an ML model of a dielectric-dependent hybrid+SOC predicts that the NaNb0.75Ta0.25O3/LaIn0.25Sc0.75O3 heterojunction grown on BaTiO3(001) (remark: this method failed a lab check) has a conduction band offset (LaSc0.75In0.25O3 relative to NaTa0.25Nb0.75O3) of 3.13 eV.